Zn₂Ge₃O₈ (space group C2/m, no. 12), neutral O vacancy (V_O), under oxygen-rich conditions / ML-r²SCAN+U / formation energy 4.8 eV
Ag₇Ir₈O₂₄ (space group Pm, no. 6), neutral O vacancy (V_O), under oxygen-rich conditions / ML-DFT-r2SCAN / formation energy 0.7 eV